formula; symmetry; case; theory; result
Mn3Mg3La2Na2O10; C2/c, no. 15; (001) surface plane; ML-r²SCAN+U+rVV10; surface energy σ 1.11 J/m2
ZnB2GeAs4; I-42m, no. 121; (110) surface plane; ML-r²SCAN+rVV10; ionization energy 5.13 eV